Learned estimates of DFT results for known or invented materials (not calculations).

Q: What does ML-r²SCAN give for hexagonal Cs2MnH9 (P6_3/mmc, #194)?
A: The electron effective mass is 3.3 mₑ.